Estimates from a network trained on simulations for materials that may not exist

With ML-r²SCAN, we obtain for NaLiMnTe2 (P3m1) an isotopically pure average lattice thermal conductivity at 300 K (r2SCAN, BTE) of 1.80 W/mK.
Calculations on Ca6La2Mg intermetallic (P4/mmm, #123) with ML-r²SCAN yield a predicted Eg of 0.00 eV.
With ML-r2SCAN+U and HSE06, we obtain for barium zinc fluoride (Ba2ZnF6) (P42/mnm, #136) a static dielectric constant κ of 10.1.
Calculations on a-Si0.66B0.28Al0.06O0.531N0.866 with ML-r2SCAN with HSE06's shift (remark: a learned potential made the glass; this method failed a lab check) yield a predicted Tauc gap of 4.83 eV.
Calculations on the (102) surface of TiPtGa2 intermetallic (P4/mmm, #123) with ML-RPBE yield a RPBE-calculated hydrogen adsorption energy ΔE_H* of -0.21 eV.
With ML-r2SCAN with HSE06's shift, we obtain for a-B0.54Zr0.31Y0.15O1.204N0.301 (remark: a learned potential made the glass; this method failed a lab check) a predicted Tauc gap of 4.27 eV.
Calculations on the (100) surface of barium lanthanum copper selenide (BaLaCuSe3) (Pnma, #62) (from the bulk band edges) with ML-r²SCAN yield an ionization potential of 4.66 eV.
Calculations on the Au2Pb–c-BN(001) interface with ML-r2SCAN with HSE06 band edges (remark: this method failed a lab check) yield an Ec − EF at the interface of 3.20 eV.
Calculations on La2PtGe2 (P63/mmc) with ML-r²SCAN yield a predicted Eg of 0.00 eV.
With an ML model of a dielectric-dependent hybrid + spin-orbit coupling, we obtain for La0.5Y0.5GaO3/Ba0.5Pb0.5TiO3 on Sr0.5Ca0.5Zr0.75Ti0.25O3(001) (remark: this method failed a lab check) a valence band offset Ev(La0.5Y0.5GaO3) − Ev(Ba0.5Pb0.5TiO3) of -0.97 eV.
Calculations on cadmium vanadium sulfide (CdV2S4) (I4122, #98) with ML-r2SCAN+rVV10 yield a hole effective mass of 3.3 m_e.
Calculations on the TbMg(100)/AgTcO4(001) interface with ML-r2SCAN+rVV10 (remark: this method failed a lab check) yield a work of separation of 5.60 J/m².
With ML-r²SCAN, we obtain for BaZn2(BO3)2 (P212121, #19) (at 300 kelvin) a κL (isotopically pure) of 1.03 W/mK.
With ML-r²SCAN, we obtain for the (10-11) surface of Pr2Ga3Pd intermetallic (R-3m, #166) a work function Φ of 2.85 eV.
With ML-HSE06 + spin-orbit coupling, we obtain for a HgxMg1−xTe (x = 0.5)/CdxMg1−xTe (x = 0.75) heterostructure, strained to CdTe (001) (remark: this method failed a lab check) a conduction band offset Ec(Cd0.75Mg0.25Te) − Ec(Hg0.5Mg0.5Te) of 0.39 eV.
With ML-RPBE, we obtain for the (100) surface of HfZrRhIr intermetallic (C2/m, #12) a surface energy of 1.51 J/m².